Surrogate-model predictions

According to surrogate HSE06, the Cr interstitial as a nearest neighbour of one Ni atom in an interstitial position in silicon has a binding energy of the complex formed via Cr_i(+1) + Ni_i(0) → Cr_i–Ni_i(+1) of 0.22 eV. At the ML-estimated HSE06 level, a complex of Ca occupying one Al site and a single W atom replacing Al at nearest-neighbour separation in wurtzite AlN shows an equilibrium binding energy at mid-gap of 0.87 eV. At the estimated HSE06 level, substitutional S on the P site in the first coordination shell of one Ti atom in place of a host In atom in zinc-blende InP (F-43m) shows a binding energy when E_F lies at the valence band's top of -0.5 eV. According to ML-HSE06, substitutional yttrium on the silicon sublattice next to a hydrogen interstitial in quartz (SiO2) (P3221) has a pair binding energy (Y_Si(-1) + H_i(-1) → Y_Si–H_i(-2)) of -0.48 eV.